Zinc replacing arsenic in LiSrAsO<sub>4</sub> [P6<sub>3</sub>] (optimal growth conditions for forming the defect) was studied in ML-r2SCAN with HSE06 band edges (remark: further charges may be stable), where its formation energy with the Fermi level at midgap equals 3.49 eV.
Within ML-HSE06, SrCrC3 [P21/m] is found to have an estimated band gap of 0.00 eV.
Within ML-HSE06+SOC, the junction between In<sub>0.4375</sub>Ga<sub>0.5625</sub>As and MgTe, (001) orientation, at the in-plane lattice constant of In<sub>0.25</sub>Al<sub>0.75</sub>As (remark: this method failed a lab check) is found to have a valence band offset E<sub>v</sub>(In<sub>0.4375</sub>Ga<sub>0.5625</sub>As) − E<sub>v</sub>(MgTe) of 0.45 eV.
Within ML-r2SCAN, YCoAuCd2 [I-4m2] is found to have a plasma frequency ω<sub>p</sub> of 3.45 eV.
Within ML-HSE06, Al2Te2S [P21/c] is found to have an estimated band gap of 2.92 eV.
Within ML-r2SCAN with HSE06 band edges, In on Cd's site in Cd3SiO5 [P4/nmm] (remark: further charges may be stable) is found to have a (+/0) defect level above the top of the valence band of 2.49 eV.
an Au(100) contact to HgI<sub>2</sub>(001) was studied in ML-r2SCAN+rVV10 with HSE06 band edges (remark: this method failed a lab check), where its Schottky barrier height for electrons equals 0.13 eV.
Within ML-r2SCAN, a Nb<sub>3</sub>Ga<sub>2</sub> contact on SiGe(001) is found to have a specific interfacial energy of 0.91 J/m².
GaSb3Te6 [P21/m] was studied in ML-HSE06+D3, where its formation enthalpy equals -0.12 eV atom⁻¹.
Within ML-r2SCAN+rVV10, MgSe<sub>2</sub>(110) with a PbI<sub>2</sub>(0001) [4H polytype] overlayer (remark: this method failed a lab check) is found to have a work of separation per unit area of 0.23 J/m².
Ga vacancy in Ga2SiN3 [P21/c] was studied in ML-HSE06 (remark: further charges may be stable), where its (+/0) defect level above the top of the valence band equals 0.89 eV.
Ba<sub>2</sub>Ga<sub>2</sub>Se<sub>5</sub> [C2/c] was studied in ML-r2SCAN, where its high-frequency dielectric constant equals 5.61.
Within an ML model of a learned potential, amorphous Ga<sub>0.33</sub>As<sub>0.22</sub>Se<sub>0.07</sub>S<sub>0.38</sub> is found to have a ρ<sub>mass</sub> of 3.80 g/cm^3.
Within ML-r2SCAN, Ga<sub>3</sub>Cu on an amorphous HfO<sub>2</sub> substrate (remark: a learned potential made the glass) is found to have a work of separation W<sub>sep</sub> without relaxation of 0.77 J/m².
Within ML-r2SCAN+U, CaAu2O4 [Pnma] (remark: without LO-TO splitting) is found to have a maximum zone-center phonon frequency (no LO-TO splitting) of 667 cm-1.
Within ML-r2SCAN, a neutral O vacancy in C13H18BrNO [P21] (O-rich) is found to have a formation energy of 3.02 eV.